* NiPdTe4 in Cmc2_1: ML-r2SCAN+rVV10 imaginary part of the interband dielectric function at 3 eV 9
* BaPdPt2Si2 in P-3m1: ML-r²SCAN imaginary part of the interband dielectric function at 3 eV 7.2
* Ta3Y2C4N in P4mm: ML-r²SCAN imaginary part of the interband dielectric function at 3 eV 10
* In3CuBa2 in Cm: ML-r²SCAN imaginary part of the interband dielectric function at 3 eV 12
* Ag23Ga2In7Ca28Sr3 in Amm2: ML-r²SCAN imaginary part of the interband dielectric function at 3 eV 4.4
* Ca5MgZn3PtRh2 in P4mm: ML-r²SCAN imaginary part of the interband dielectric function at 3 eV 7.0
* Ni5Mg5Ge6 in P2/c: ML-r²SCAN imaginary part of the interband dielectric function at 3 eV 14
* Sr4RhPd2 in R-3m: ML-r²SCAN imaginary part of the interband dielectric function at 3 eV 6.1
* Nb2Pd7Ca3 in P-3m1: ML-r²SCAN imaginary part of the interband dielectric function at 3 eV 13
* In4AgHf5 in P4/mmm: ML-r²SCAN imaginary part of the interband dielectric function at 3 eV 15
* Sn5Cu6 in C2/c: ML-r²SCAN imaginary part of the interband dielectric function at 3 eV 11
* Au3Hg3In2Zn2 in P6/m: ML-r²SCAN imaginary part of the interband dielectric function at 3 eV 7.8
* Ca2MgSi6 in P6/mmm: ML-r²SCAN imaginary part of the interband dielectric function at 3 eV 10
* ZrTiMn2 in P4/mmm: ML-r²SCAN imaginary part of the interband dielectric function at 3 eV 13
* NiAu2Sr8 in Immm: ML-r²SCAN imaginary part of the interband dielectric function at 3 eV 3.3
* Al9Fe3Ge in P6_3/mmc: ML-r²SCAN imaginary part of the interband dielectric function at 3 eV 24